Approximate values: calculated results with some random noise added.

The approximate DFT (r2SCAN) data give the transition level above valence band (0/-1) for the O-Ga pair (O_As–Ga_As) in zinc-blende gallium monoarsenide (F-43m) as about 0.27 eV.
Based on approximate DFT (r2SCAN), the segregation energy (from the interior of Si0.75Ge0.25) for Te_Ge or Te_Si at the Si0.75Ge0.25/Si(001) interface (1.69 x 10^14 cm^-2) (remark: the alloy is an ordered stand-in) is estimated at 0.00 eV.
System: the H-Sn pair (H_i–Sn_Ga) in beta-gallia; functional: approximate hybrid DFT (HSE06); binding energy (positive if they attract) (Fermi level at the conduction band's bottom): about 0.2 eV.
The approximate DFT (r2SCAN) upper bound on the migration barrier (in all three dimensions) for Al migration by the interstitial mechanism in HfO2 (P21/c, monoclinic, charge +3) is about 2.86 eV.
For the lowest energy found relative to the nearest pair (charge -1, 3.64 Å apart) for the vacancy-F pair (v_Mg–F_O) in periclase (magnesium monoxide), the approximate DFT (r2SCAN) value is 0.73 eV.
Note on the N-F pair (N_O–F_O) in monoclinic hafnium dioxide: metastable transition level above valence band (+5/+4) with approximate DFT (r2SCAN) is about 0.90 eV.
This section concerns rhombohedral CuInO2(01-12) covered by hexagonal NbSe2(0001) (remark: this method failed a lab check: a barrier's change between two metals on one substrate), whose hole barrier in approximate r²SCAN+rVV10 with HSE06 band edges is 0.75 eV.
[approximate hybrid DFT (HSE06)] The migration barrier (within the (0 0 1) plane) for migration of the Mg_Zn–v_Zn pair in wurtzite zinc monoxide (P6_3mc, 2- charge state) is 0.6 eV.
In the approximate DFT (r2SCAN) description of migration of the Ga_Ge–v_Ge pair in rutile germanium oxide (P4_2/mnm, 5- charge state) (remark: The guest and the vacancy have formal charges of one sign, so they may repel, and be kept together only by the definition), the top of the highest hop in which the guest moves is about 2.03 eV.
